Surrogate-model predictions

Compound & Theory & Remark & Work of interfacial separation per unit area [J m-2] \\
\hline
Re (0001)/N-terminated antiperovskite-structured Ti$_{3}$AlN (111) & ML-predicted r²SCAN+rVV10 & this method has passed no lab check, and failed one on pairs that react & 4.38 \\